Machine-learning estimates, not calculations

## P63/mmc PdTe(0001) on Fm-3m BaTe(100)
ML-r²SCAN+rVV10 results
remark: this method failed a lab check: work of separation
W_sep: 0.8 J m⁻²

## hexagonal NbN (101̄0) deposited on YNiSb (110)
ML-r²SCAN+rVV10 results
remark: this method failed a lab check: work of separation
W_sep: 1.8 J m⁻²